Please note that all values here are machine-learned estimates of the indicated method's results, not actual calculations or measurements. Some random noise has been added.

In this work, the pair dissociation energy (energy needed to split the neutral pair into isolated neutral defects) for interstitial Cu and a single Mn atom replacing Si side by side in SiGe, ordered as zinc blende (the real alloy is random) at the ML-predicted HSE06 level is 2.15 eV.
Next is germanium containing an interstitial Ag atom attached to a dopant-vacancy complex of composition As3V (remark: all defects neutral), where ML-predicted HSE06 puts the binding energy of the added interstitial at 3.39 eV.
The short answer is that the ML-predicted HSE06 total association energy (energy released when the vacancy and all dopants come together, all species neutral) for the vacancy-centred As2SnV cluster in Ge (Fd-3m) is about 3.64 eV.
We consider interstitial Ru held at a complex of one vacancy and one Be on adjoining lattice sites in silicon, for which the ML-predicted HSE06 trapping energy (energy released when the neutral cluster binds one more neutral interstitial) is 4.1 eV.
Modelling the vacancy-centred N2V cluster in germanium with the S_i defect attached with ML-predicted HSE06, one finds that the attachment energy (one extra neutral interstitial joining a neutral cluster, positive if bound) is 3.5 eV.
Modelling Pt substituting for Si with Zn on the Si sublattice as its nearest neighbour in SiGe with ML-predicted HSE06, one finds that the neutral-pair binding energy (positive when the pair is more stable than its separate neutral parts) is about 0.4 eV.
Estimated interstitial binding energy (relative to the existing neutral cluster and a distant neutral interstitial, positive if bound) for silicon containing the F interstitial attached to the Ge3V cluster (ML-predicted HSE06): 2.7 eV.
ML-predicted HSE06 | a single ZnSV defect in silicon (remark: all defects neutral) | total binding energy | about 5.09 eV
For reference, the ML-predicted HSE06 binding energy (neutral pair relative to its separate neutral parts, positive if bound) for a defect pair in SiGe, ordered as zinc blende (the real alloy is random) with Ca at a site normally held by Ge next to an empty Ge lattice site is 2.69 eV.
We consider Mn at an interstitial site attached to the dopant-decorated vacancy P2V in silicon (remark: all defects neutral), for which the ML-predicted HSE06 binding energy of the added interstitial is 3.2 eV.
The ML-predicted HSE06 number for the binding energy (drop in energy from two distant neutral defects to one neutral pair) of the 1NN complex of Sn at a site normally held by Ge with a single La atom replacing Ge in germanium is about 0.20 eV.
With ML-predicted HSE06, the interstitial trapping energy for silicon containing interstitial Cr attached to the Ga2V cluster (remark: all defects neutral) is 2.2 eV.
With the ML-predicted HSE06 functional, the incremental interstitial binding energy for the defect in Si (Fd-3m) made by adding one N atom in an interstitial position to a single BeV defect (remark: all defects neutral) works out to 4.9 eV.
The predicted interstitial detachment energy (cost of moving the added interstitial far from the cluster, all species neutral) for one Ru atom in an interstitial position held at a vacancy decorated with four Si on adjacent substitutional sites in Ge (Fd-3m), using ML-predicted HSE06, is 5.0 eV.
Result for one Zr atom in an interstitial position directly beside the Ti_Si substitutional defect in Si (Fd-3m), ML-predicted HSE06 level, neutral binding energy (referenced to the two isolated neutral defects, positive if pairing is favoured): 1.6 eV.
